Compound & Symmetry & System & Theory & Remark & Result \\
\hline
Ta3W2Sn & P4/nmm & - & ML-r2SCAN & - & predicted energy gap 0.00 eV \\
BiSc(BO3)2 & R-3 & Pb on Bi's site & ML-r2SCAN with HSE06 band edges & further charges may be stable & (+1/0) level relative to the valence band maximum 1.24 eV \\
InSn$_{2}$Ti$_{4}$N & P-3m1 & - & ML-r2SCAN & - & predicted energy gap 0.00 eV \\
Pm-3m BaZrO3(110) on P42/mnm TiO2(101) & - & - & ML-r2SCAN+rVV10 with HSE06 band edges & - & valence-band edge of the film above that of the substrate -0.72 eV \\
NaTaSiO5 & C2/c & - & ML-HSE06 & - & predicted energy gap 5.43 eV \\
Ru$_{3}$FeLa$_{4}$As$_{4}$O$_{4}$ & Pmmm & - & ML-r2SCAN & - & plasma frequency 1.76 eV \\
amorphous C7Se93 & - & - & ML-r2SCAN+rVV10 & a learned potential made the glass & mass density 4.07 g cm⁻³ \\
Cs$_{2}$HgO$_{2}$(101) grown on ZnIn$_{2}$Se$_{4}$(100) & - & - & ML-r2SCAN+rVV10 with HSE06 band edges & - & valence-band edge of the film above that of the substrate 1.30 eV \\
Mg2Pd6Cu & P42/mnm & (110) surface & an ML model of the study of adsorption in HSE06+D4 (starting from r2SCAN's structures) & - & adsorption energy of hydrogen from HSE06 with the D4 dispersion correction -0.84 eV \\
Nb$_{11}$PdSr$_{8}$Tl$_{4}$O$_{39}$F & P4 & - & ML-HSE06 & - & predicted energy gap 2.20 eV \\
amorphous Sb$_{16}$Se$_{84}$ & - & - & ML-r2SCAN+rVV10 & a learned potential made the glass & Young's modulus 14.6 GPa \\
ScLa$_{2}$N$_{3}$ & C2/c & (001) slab, from the bulk band edges & ML-HSE06 & - & E$_{vac}$ − E$_{VBM}$ 3.92 eV \\
PbHg$_{3}$Ni & R-3m & - & ML-r2SCAN & - & incompressibility 54 GPa \\
Co3RhIr12 & P4/mmm & - & ML-r2SCAN & - & predicted energy gap 0.00 eV \\
GaBiO$_{3}$ & R3c & - & ML-HSE06 & - & predicted energy gap 4.24 eV \\
film of Hf$_{2}$Au on AlGaN$_{2}$(0001) & - & - & ML-r2SCAN with HSE06 band edges & this method failed a lab check & Schottky barrier height for electrons 1.42 eV \\
Tc$_{4}$In$_{9}$Zr$_{3}$Ge$_{4}$B & P2/m & - & ML-r2SCAN & - & bulk resistivity at room temperature 92 μΩ-cm \\
wurtzite-stannite CdCu$_{2}$SiS$_{4}$ & - & migration of the copper interstitial, ion charge: 1, path: the easiest & ML-HSE06 on a learned potential's paths & - & migration barrier 0.22 eV \\
amorphous S$_{20}$Si$_{9}$Se$_{62}$Te$_{9}$ & - & - & an ML model of a learned potential & - & mass density 3.64 g cm⁻³ \\
Li$_{3}$N(10-10) with a Pd$_{4}$Se(001) overlayer & - & - & ML-r2SCAN+rVV10 with HSE06 band edges & this method failed a lab check & Schottky barrier height for electrons 0.81 eV \\
ZnSe/CdSe on Ge(110) & - & - & ML-HSE06 with spin–orbit coupling & this method failed a lab check & conduction-band edge of the second layer above that of the first layer -0.72 eV \\
LuSnBAu$_{2}$O$_{7}$ & Cc & $\mathrm{Sb_{Sn}}$ & ML-r2SCAN with HSE06 band edges & further charges may be stable & (+1/0) level relative to the valence band maximum 1.42 eV \\
amorphous H$_{32}$C$_{54}$B$_{14}$ (mass density 2.179 g cm⁻³) & - & - & ML-r2SCAN+rVV10 & a learned potential made the glass & formation energy relative to the pure elements 0.29 eV per atom \\
FeTeO$_{4}$F & C2/m & - & ML-r2SCAN & - & electron effective mass 1.63 mₑ \\
V$_{2}$Mn$_{4}$S$_{6}$O$_{25}$ & P-3 & - & ML-r2SCAN+U and HSE06 & - & static relative permittivity 8.5 \\
Cr$_{3}$C & Pnma & carbon diffusion via vacancies, path: the easiest & ML-r2SCAN on a learned potential's paths & - & migration barrier 1.78 eV \\
rutile-type TiO$_{2}$(100) with a Pb(111) overlayer & - & - & ML-r2SCAN+rVV10 & this method failed a lab check & work of separation 0.42 J/m^2 \\
amorphous Fe53B21Mo26 & - & - & ML-r2SCAN & a learned potential made the glass & mass density 8.15 g cm⁻³ \\
Cr(110) contact to 1L WS$_{2}$ & - & - & ML-r2SCAN+rVV10 with HSE06 band edges & this method failed a lab check & Schottky barrier height for electrons 0.83 eV \\
CaLi$_{16}$Rb$_{6}$P$_{8}$ & Fm-3m & - & ML-r2SCAN+rVV10 & - & incompressibility 30.0 GPa \\
amorphous 66.7TiO$_{2}$–21.2B$_{2}$O$_{3}$–12.1SiO$_{2}$ (mol%) & - & - & ML-r2SCAN with HSE06's shift & a learned potential made the glass; this method failed a lab check & predicted optical band gap E$_{g}$ from the Tauc plot 4.25 eV \\
RbTiO$_{10}$P$_{3}$ & P2$_{1}$/c & - & ML-r2SCAN+rVV10 & - & incompressibility 42.5 GPa \\